# Values estimated by a neural network for possibly hypothetical materials (not simulated directly)

Ir(111)/wolframite-structured InTaO₄(1̄11) interface by ML-r2SCAN+rVV10 with HSE06 band edges -> electron barrier 2.4 eV
TiN(001) on Sr-ended SrHfO3(101) (orthorhombic perovskite structure) by ML-r2SCAN+rVV10 with HSE06 band edges -> electron barrier 1.2 eV
K(110)/zircon-structured HfSiO₄(101) interface by ML-r2SCAN+rVV10 with HSE06 band edges -> electron barrier 2.3 eV
Bi(0001) on CaO(001) (rock salt structure) by ML-r2SCAN+rVV10 with HSE06 band edges -> electron barrier 3.6 eV
Tl(0001) on MgTiO3(0001) (ilmenite structure) by ML-r2SCAN+rVV10 with HSE06 band edges -> electron barrier 1.6 eV
In(101)/rock salt-structured SrO(110) interface by ML-r2SCAN+rVV10 with HSE06 band edges -> electron barrier 1.2 eV
NiAl(110)/β-YF3-structured YF₃(010) interface by ML-r2SCAN+rVV10 with HSE06 band edges -> electron barrier 3.5 eV
Rh(001)/rhombohedral perovskite-structured LaAlO₃(112̄0) interface by ML-r2SCAN+rVV10 with HSE06 band edges -> electron barrier 2.0 eV